These calculated values have been blurred a little, so none is exact.

Evaluating the (7+/5+) transition level above the valence band for a complex of a carbon atom occupying an oxygen lattice site and a niobium atom occupying a hafnium lattice site in monoclinic HfO2 (remark: C_O–Nb_Hf(+7) may not be converged; C_O–Nb_Hf(+5) may not be converged) with approximate r2SCAN gives about 0.91 eV.
Question: For a complex of a substitutional carbon dopant and chlorine in an interstitial position in Si (remark: the host may rearrange around C_Si–Cl_i(0)), what is the (+/0) donor level above the valence band in approximate r2SCAN? Answer: 0.77 eV.
This section concerns a complex of a sodium atom occupying a calcium lattice site and a fluorine self-interstitial in fluorite CaF2, whose (+/0) donor level above the valence band in approximate r2SCAN is -0.04 eV.
With approximate HSE06, the (-/2-) double acceptor level above the valence band for a complex of a calcium atom occupying a hafnium lattice site and a vacant oxygen site in monoclinic HfO2 is about 4.55 eV.
In this work, the (-/3-) transition level above the valence band for a complex of a carbon atom occupying an aluminum lattice site and an oxygen self-interstitial in alpha-Al2O3 (R-3c) at the approximate PBE0 level is 5.9 eV.
The approximate r2SCAN data give the (-/4-) transition level above the valence band for a complex of a tantalum atom occupying a hafnium lattice site and an yttrium atom occupying a hafnium lattice site in ordered Hf0.5Zr0.5O2 (Pc, ordered alloy phase) (remark: some electrons of Ta_Hf–Y_Hf(-4) may be the host's own) as 4.2 eV.
Applied to a complex of a scandium atom occupying a hafnium lattice site and fluorine in an interstitial position in monoclinic HfO2 (P21/c) (remark: Sc_Hf–F_i(0) can rearrange into a lower defect; the host may rearrange around Sc_Hf–F_i(0); the host may rearrange around Sc_Hf–F_i(-1); Sc_Hf–F_i can rearrange into a lower defect), approximate HSE06 gives the acceptor ionization energy (0/-) as about 1.21 eV.
Entry for a complex of a chlorine atom occupying an oxygen lattice site and a vacant oxygen site in ZnO: approximate r2SCAN (3+/+) transition level above the valence band = about -0.06 eV.
Approximate PBE0 predicts the acceptor ionization energy (0/-) for a complex of an aluminum atom occupying a gallium lattice site and a magnesium atom occupying a gallium lattice site in β-Ga2O3 (C2/m) to be about 1.3 eV.
The approximate r2SCAN value of the acceptor ionization energy (0/-) for a complex of a boron atom occupying a silicon lattice site and a carbon antisite on the silicon site in 3C-SiC (F-43m) is about 1.08 eV.
Using approximate r2SCAN, we find that the (3+/2+) triple donor level above the valence band for N on O's site next to Sn on In's site in bixbyite In2O3 (Ia-3) (remark: the host may rearrange around N_O–Sn_In(+3)) is 0.29 eV.
The predicted (2+/+) double donor level above the valence band for a complex of a boron antisite on the nitrogen site and a magnesium atom occupying a boron lattice site in h-BN, using approximate r2SCAN, is about 0.9 eV.
For Ge on Zr's site next to interstitial F in monoclinic ZrO2 (P21/c) (remark: Ge_Zr–F_i(+2) can rearrange into a lower defect; Ge_Zr–F_i can rearrange into a lower defect; the host may rearrange around Ge_Zr–F_i(+2)), the (2+/0) transition level above the valence band at the approximate HSE06 level of theory is 0.50 eV.
Note that the approximate r2SCAN (+/0) donor level above the valence band for a complex of a carbon atom occupying an oxygen lattice site and a gallium atom occupying a silicon lattice site in alpha-quartz SiO2 (P3221) (remark: C_O–Ga_Si(+1) has rearranged away from the named sites; C_O–Ga_Si can rearrange into a lower defect) is about 2.87 eV.
The (2+/+) double donor level above the valence band obtained with approximate PBE0 for C on N's site next to S on N's site in wurtzite AlN (P63mc) is 0.61 eV.
For the (+/0) donor level above the valence band for a complex of a chlorine atom occupying a sulfur lattice site and a chlorine atom occupying a sulfur lattice site in 2H-MoS2 (P63/mmc), the approximate r2SCAN value is about 0.5 eV.
